Calculated results with some random noise added

When a vacancy of Al next to a vacancy of N in wurtzite AlN [P63mc] is calculated with approximate HSE06, the (0/−) defect level above the top of the valence band is 2.21 eV.